Estimates for ideal, clean interfaces

Within estimated r2SCAN+rVV10, a TaSb2(10-1)/Co2B(211) stack is found to have a work of interfacial separation of 2.19 J m-2.
an InBi(001)/MgAu(100) stack was studied in estimated r2SCAN+rVV10, where its work of interfacial separation equals 1.02 J m-2.